interface of Pb0.5Ca0.5HfO3 with LaGaO3, (001) orientation, at the in-plane lattice constant of BiScO3 by an ML model of a dielectric-dependent hybrid + spin-orbit coupling (remark: this method failed a lab check) -> valence-band offset (Ca0.5Pb0.5HfO3 minus LaGaO3) 1.0 eV
interface of PbTiO3 with AgTaO3, (001) orientation, at the in-plane lattice constant of Ba0.5Ca0.5SnO3 by an ML model of a dielectric-dependent hybrid + spin-orbit coupling (remark: this method failed a lab check) -> valence-band offset (PbTiO3 minus AgTaO3) 0.5 eV
KTaO3/SrHf0.75Sn0.25O3 on PrScO3(001) by an ML model of a dielectric-dependent hybrid + spin-orbit coupling (remark: this method failed a lab check) -> valence-band offset (KTaO3 minus SrHf0.75Sn0.25O3) 0.5 eV
PbHfO3/SrSn0.25Ti0.75O3 on PbZr0.5Ge0.5O3(001) by an ML model of a dielectric-dependent hybrid + spin-orbit coupling (remark: this method failed a lab check) -> valence-band offset (PbHfO3 minus SrSn0.25Ti0.75O3) 0.8 eV
Ca0.5Pb0.5HfO3/Sr0.5Pb0.5HfO3 on BaTiO3(001) by an ML model of a dielectric-dependent hybrid + spin-orbit coupling (remark: this method failed a lab check) -> valence-band offset (Ca0.5Pb0.5HfO3 minus Sr0.5Pb0.5HfO3) 0.3 eV
Ba0.5Ca0.5SnO3/BaTiO3 on PbSnO3(001) by an ML model of a dielectric-dependent hybrid + spin-orbit coupling (remark: this method failed a lab check) -> valence-band offset (Ba0.5Ca0.5SnO3 minus BaTiO3) -1.0 eV
interface of SrTi0.25Sn0.75O3 with Ba0.5Pb0.5Zr0.5Ge0.5O3, (001) orientation, at the in-plane lattice constant of LaAl0.75Lu0.25O3 by an ML model of a dielectric-dependent hybrid + spin-orbit coupling (remark: this method failed a lab check) -> valence-band offset (SrSn0.75Ti0.25O3 minus Ba0.5Pb0.5Zr0.5Ge0.5O3) -1.0 eV
interface of PbGe0.75Ti0.25O3 with NaTaO3, (001) orientation, at the in-plane lattice constant of LSAT by an ML model of a dielectric-dependent hybrid + spin-orbit coupling (remark: this method failed a lab check) -> valence-band offset (PbTi0.25Ge0.75O3 minus NaTaO3) 1.3 eV
interface of La0.5Y0.5Ga0.5Lu0.5O3 with CaSnO3, (001) orientation, at the in-plane lattice constant of K0.5Ag0.5TaO3 by an ML model of a dielectric-dependent hybrid + spin-orbit coupling (remark: this method failed a lab check) -> valence-band offset (La0.5Y0.5Ga0.5Lu0.5O3 minus CaSnO3) 1.1 eV
interface of Pb0.5Sr0.5HfO3 with KTaO3, (001) orientation, at the in-plane lattice constant of LaScO3 by an ML model of a dielectric-dependent hybrid + spin-orbit coupling (remark: this method failed a lab check) -> valence-band offset (Sr0.5Pb0.5HfO3 minus KTaO3) 0.8 eV
interface of SrHf0.25Zr0.75O3 with NaSbO3, (001) orientation, at the in-plane lattice constant of SrTiO3 by an ML model of a dielectric-dependent hybrid + spin-orbit coupling (remark: this method failed a lab check) -> valence-band offset (SrZr0.75Hf0.25O3 minus NaSbO3) 0.4 eV
interface of Ag0.5Na0.5NbO3 with Na0.5K0.5TaO3, (001) orientation, at the in-plane lattice constant of LSAT by an ML model of a dielectric-dependent hybrid + spin-orbit coupling (remark: this method failed a lab check) -> valence-band offset (Na0.5Ag0.5NbO3 minus K0.5Na0.5TaO3) 1.1 eV
β-Al1.5Ga0.5O3/β-In0.25Ga1.75O3 on β-Al0.25Ga1.75O3(010) by an ML model of a dielectric-dependent hybrid + spin-orbit coupling (remark: this method failed a lab check) -> valence-band offset (β-Al1.5Ga0.5O3 minus β-In0.25Ga1.75O3) -0.1 eV
interface of Ba0.5Pb0.5Hf0.75Ti0.25O3 with NaSb0.75Ta0.25O3, (001) orientation, at the in-plane lattice constant of BaSnO3 by an ML model of a dielectric-dependent hybrid + spin-orbit coupling (remark: this method failed a lab check) -> valence-band offset (Ba0.5Pb0.5Hf0.75Ti0.25O3 minus NaTa0.25Sb0.75O3) 0.8 eV
interface of β-In0.25Al0.75GaO3 with β-Ga1.25Al0.75O3, (−201) orientation, at the in-plane lattice constant of β-Al0.5Ga1.5O3 by an ML model of a dielectric-dependent hybrid + spin-orbit coupling (remark: this method failed a lab check) -> valence-band offset (β-Al0.75In0.25GaO3 minus β-Al0.75Ga1.25O3) 0.2 eV
interface of KNb0.75Ta0.25O3 with SrHfO3, (001) orientation, at the in-plane lattice constant of NdScO3 by an ML model of a dielectric-dependent hybrid + spin-orbit coupling (remark: this method failed a lab check) -> valence-band offset (KTa0.25Nb0.75O3 minus SrHfO3) 0.5 eV